AgPbF4 [C2/m, no. 12], T = 300 K by ML-r²SCAN -> isotopically pure κ_ph 1.20 W/m·K
Y4Ga6O15 [Ima2], at 300 K by ML-r²SCAN -> isotopically pure κ_ph 1.67 W/m·K
kesterite-type copper cobalt tin selenide by ML-r²SCAN -> average LTC at 300 K excluding isotope scattering, from r2SCAN Boltzmann transport calculations 7.0 W/m·K
germanium(II) iodide (GeI2) [Pnma, no. 62], T = 300 K by ML-r2SCAN+rVV10 -> isotopically pure κ_ph 0.79 W/m·K